Estimates, from a fitted model

compound | ML-estimated band-gap energy [eV]
Ag2Ga2GeSe6 is 1.96
Sm0.9Ho0.1HO is 3.43
Ba2Ni0.28Zn0.72SO6 is 4.14
InAs0.31Sb0.69 is 0.12
Cd4LiP3 is 0.96
HoLa3Se6 is 1.36
Ta4GaO8 is 0.44
Zn0.98Hg0.02Be2Te3 is 2.66
Ba3W3O10H2 is 1.40
PbWTeO6 is 3.51
Na0.94Cs0.06Br is 6.87
Tl1.6Cu0.4TeS3 (#62) is 1.23
LaAsWS6 is 1.85
In0.7Sb1.3Te0.3 is 0.43
Sr0.06Ba1.94NiSO6 is 3.97
Hg0.3Ga0.7As0.8Te0.2 is 0.57
WK2S4 is 2.51
Ir2Nd2S7 is 1.21
YbH4Cl3O11 is 4.08
Cd0.8Mg0.2Se is 2.16
Ga1.61Sb0.39Se0.3 is 0.70
K1.5Rb0.5PtSi2 is 0.87
Ho0.28Ga1.72O3 is 4.90
NaIrO2 is 1.86
In2GePbSe6 is 1.64
Ni4FeO5 is 3.43
As8S3 is 1.55
ErSr2SbO6 is 4.09
Mn0.8Zn0.2Se is 2.86
Ga0.99In0.01AsS4 (#2) is 2.73
Na0.9Li0.1Cl is 8.30
Cl6Cs2KSb is 3.19